According to ML-r2SCAN+rVV10 with HSE06 band edges, columbite CaNb2O6(100) with a rhombohedral LiCoO2(10-14) overlayer has a band offset VBM(film) − VBM(substrate) of 0.87 eV. According to ML-r2SCAN+rVV10 with HSE06 band edges, Fm-3m MnO(100) on P63/mmc MoSe2(0001), fit 2 has a band offset VBM(film) − VBM(substrate) of 0.03 eV. According to ML-r2SCAN+rVV10 with HSE06 band edges, cubic InP(111)A with a cubic ScN(100) overlayer, fit 2 has a band offset VBM(film) − VBM(substrate) of -0.22 eV. At the ML-r2SCAN+rVV10 with HSE06 band edges level, fluorite ThO2(111) with a trigonal Pr2O2Se(0001) overlayer (remark: 4f levels left out) shows a band offset VBM(film) − VBM(substrate) of 1.82 eV. According to ML-r2SCAN+rVV10 with HSE06 band edges, Amm2 KNbO3(010) on P-3m1 BaMg2Bi2(0001) has a band offset VBM(film) − VBM(substrate) of -3.95 eV. At the ML-r2SCAN+rVV10 with HSE06 band edges level, rhombohedral RbLuSe2(10-14) with a cubic GaSb(110) overlayer shows a band offset VBM(film) − VBM(substrate) of 1.16 eV. According to ML-r2SCAN+rVV10 with HSE06 band edges, cubic BaSnO3(100) with an orthorhombic Sc2Se3(001) overlayer has a band offset VBM(film) − VBM(substrate) of 2.47 eV. According to ML-r2SCAN+rVV10 with HSE06 band edges, orthorhombic InVO4(112) with a cubic BP(111)B overlayer has a band offset VBM(film) − VBM(substrate) of 2.99 eV.